Rough figures, taken from calculations and perturbed at random

The N-N pair (N_O–N_O) in beta-gallium oxide was studied in approximate HSE06, where its pair binding energy (isolated defects minus complex) for neutral defects equals 2.06 eV.
The Al-vacancy pair (Al_Mg–V_O) in B1 magnesium oxide was studied in approximate HSE06, where its pair binding energy (isolated defects minus complex) for (Al_Mg-V_O)⁺ from Al_Mg⁺ + V_O⁰ equals -0.23 eV.
Within approximate HSE06, the Al-C pair (Al_In–C_O) in cubic indium oxide is found to have a pair binding energy (isolated defects minus complex) for neutral defects of 0.34 eV.
Within approximate HSE06, interstitial H next to interstitial O in α-Al2O3 (space group R-3c) (remark: the host may rearrange around H_i–O_i(-3)) is found to have a pair binding energy (isolated defects minus complex) for (H_i-O_i)³⁻ from H_i⁻ + O_i²⁻ of -0.28 eV.
The Sr-Cu pair (Sr_Hf–Cu_i) in monoclinic hafnium oxide (space group P21/c) was studied in approximate HSE06 (remark: the host may rearrange around Sr_Hf–Cu_i(-3)), where its pair binding energy (isolated defects minus complex) for Fermi energy at the conduction band edge equals -0.2 eV.
The P-P pair (P_Si–P_Si) in β-silicon nitride (space group P63/m) was studied in approximate HSE06 (remark: P_Si–P_Si(-6) may not be converged; some electrons of P_Si–P_Si(-6) may be the host's own; some electrons of P_Si(-3) may be the host's own), where its pair binding energy (isolated defects minus complex) for (P_Si-P_Si)⁶⁻ from P_Si³⁻ + P_Si³⁻ equals -1.57 eV.
Within approximate HSE06, the Hf-vacancy pair (Hf_La–V_La) in hexagonal lanthanum oxide (space group P-3m1) (remark: the host may rearrange around v_La(-1)) is found to have a pair binding energy (isolated defects minus complex) for (Hf_La-V_La)⁰ from Hf_La⁺ + V_La⁻ of 1.68 eV.
Within approximate HSE06, the S-Sn pair (S_Si–Sn_Si) in c-silicon is found to have a pair binding energy (isolated defects minus complex) for neutral defects of 0.09 eV.
In on Ge's site next to S on Ge's site in diamond-cubic Ge (space group Fd-3m) was studied in approximate HSE06 (remark: a level of In_Ge–S_Ge(-1) may be missing), where its pair binding energy (isolated defects minus complex) for Fermi energy at the conduction band edge equals 0.85 eV.
The La-Y pair (La_Zr–Y_Zr) in ordered Hf0.5Zr0.5O2 (space group Pc) (an ordered alloy) was studied in approximate HSE06 (remark: the host may rearrange around La_Zr–Y_Zr(+1); the host may rearrange around La_Zr(+1)), where its pair binding energy (isolated defects minus complex) for (La_Zr-Y_Zr)⁺ from La_Zr⁺ + Y_Zr⁰ equals 0.87 eV.
Al on Si's site next to Ti on Si's site in 4H-SiC (space group P63mc) was studied in approximate HSE06, where its pair binding energy (isolated defects minus complex) for Fermi energy at mid-gap equals -0.2 eV.
Within approximate HSE06, La on Hf's site next to Y on Hf's site in HfSiO4 (space group I41/amd) is found to have a pair binding energy (isolated defects minus complex) for (La_Hf-Y_Hf)⁰ from La_Hf⁺ + Y_Hf⁻ of 0.3 eV.